Estimates from a network trained on simulations for materials that may not exist.

According to ML-r2SCAN+rVV10, K$_2$SnO$_2$ (011) (No. 2) has an ionization energy of 3.2 eV.
At the ML-DFT-r2SCAN level, a-HfO$_2$–ZrO$_2$–SiO$_2$–BaO (35 mol% HfO$_2$, 30 mol% ZrO$_2$, 18 mol% SiO$_2$, 17 mol% BaO) (remark: a learned potential made the glass) shows a static dielectric constant of 15.
At the ML-r2SCAN+rVV10 with HSE06 band edges level, a Se-site vacancy in Hg$_3$Se$_2$S (No. 9) (growth conditions most conducive to defect formation) (remark: further charges may be stable) shows a formation energy with Fermi level in mid gap of 0.2 eV.
According to ML-DFT-r2SCAN, Tb$_2$Ga$_2$Bi$_4$Pd$_{15}$Au (No. 82) has a plasma frequency of 2.9 eV.
According to ML-r2SCAN+rVV10, AgI (110) with a SrF$_2$ (111) overlayer (remark: this method failed a lab check) has a work of separation of 0.2 J/m².
At the ML-r2SCAN+rVV10 level, P63/mmc Pt2B(10-10) on Fd-3m Ge(111) (remark: this method failed a lab check) shows a work of separation of 2.5 J/m².
At the ML model of a learned potential level, a-Ge$_{33}$Te$_8$Se$_{59}$ (at.%) shows a density of 4.2 g/cm³.
According to ML-DFT-r2SCAN, Cd$_3$Br$_4$Cl$_2$ (No. 1) has a shear modulus of 8 GPa.
At the ML-DFT-HSE06 level, Ac2GeICl (P3m1) shows an estimated band gap of 0.9 eV.
At the ML-r2SCAN+rVV10 with HSE06 band edges level, Zn on Sc's site in ScSb (F-43m) (remark: further charges may be stable) shows a transition level above valence band (0/-1) of 0.3 eV.
At the ML-DFT-HSE06 level, Fr$_2$KTlBr$_6$ (No. 2) shows an estimated band gap of 2.6 eV.
At the ML-r2SCAN+U+rVV10 level, K$_3$Rb$_2$CrFe$_2$Cl$_{12}$ (No. 2) shows a formation energy of -1.8 eV per atom.
At the ML-r2SCAN+rVV10 level, P63mc ZnO(10-10) on I4/mmm Ca4As2O(001) (remark: this method failed a lab check) shows a work of separation of 1.5 J/m².
According to ML-r2SCAN with HSE06 band edges, N at the S position in aktashite (Cu$_6$Hg$_3$As$_4$S$_{12}$) (growth conditions most conducive to defect formation) (remark: further charges may be stable) has a formation energy with Fermi level in mid gap of 2.6 eV.
According to ML-r2SCAN+rVV10, Pm-3m YMg(111) on Pbam Ti9Se2(010) (remark: this method failed a lab check) has a work of separation of 2.1 J/m².
According to ML-r2SCAN+rVV10, CsBa2BiI2 (P-3m1) has an electron effective mass of 0.4 electron masses.
According to an ML model of the study of a defect (r2SCAN, against HSE06's band edges), Fe at the Sr position in SrEuGe$_2$N$_4$ (No. 82) (remark: further charges may be stable) has a defect's formation energy in mid-gap, under the growth that favours it of 2.1 eV.
At the ML-r2SCAN+rVV10 with HSE06 band edges level, a film of YAlO$_3$ (110) on GeSe (001) shows a valence offset (film less substrate) of -3.2 eV.
According to ML-DFT-r2SCAN, Ca$_2$BeSnS$_4$ (No. 174) has a formation energy of -1.5 eV per atom.
At the ML-r2SCAN+rVV10 with HSE06 band edges level, monolayer PdS2 on NiAl(110) (remark: this method failed a lab check) shows an electron barrier of 0.8 eV.
At the ML-r2SCAN with HSE06's shift level, amorphous Te74La13Ta13 oxide (remark: a learned potential made the glass; this method failed a lab check) shows an estimated Tauc gap of 3.7 eV.
At the ML-DFT-r2SCAN level, Pt$_2$Ga$_3$/AlAs (001) shows an interface energy of 0.8 J/m².
According to ML-r2SCAN+rVV10 with HSE06 band edges, the Zr$_5$Ge$_3$ (0001)/SrCuAs (11$\bar{2}$0) interface (remark: this method failed a lab check) has an electron barrier of 0.4 eV.
According to ML-r2SCAN+U and HSE06, CsRb$_2$MoO$_5$ (No. 140) has a static dielectric constant of 8.
At the ML-r2SCAN+rVV10 level, C$_2$H$_6$Cd (No. 14) shows an estimated band gap of 3.9 eV.
According to ML-RPBE, Ag$_2$PbS$_3$ (10$\bar{1}$2) (No. 164) has an adsorption energy of O by RPBE of 1.7 eV.
At the ML model of a learned potential level, amorphous Al37Ta23Mg22Si18 oxide shows a density of 4.3 g/cm³.
At the ML-r2SCAN+rVV10 level, amorphous As23Si6Te64S7 (remark: a learned potential made the glass) shows a formation energy of 0.1 eV/atom.
According to ML-DFT-r2SCAN, Y2InZn3 (P-3m1) has a formation energy of -0.4 eV per atom.
At the ML-r2SCAN+rVV10 level, CuPd (110) on a MgO (110) (rock salt structure) substrate (remark: this method failed a lab check) shows a work of separation of 1.9 J/m².
According to ML-r2SCAN+rVV10, AlGaN$_2$ (010) [wurtzite (10-10)] with a KHoS$_2$ (10$\bar{1}$4) overlayer (remark: this method failed a lab check) has a work of separation of 1.0 J/m².
At the ML-DFT-HSE06 level, BaNb2O6 (Pmc21) shows a formation energy of -2.9 eV per atom.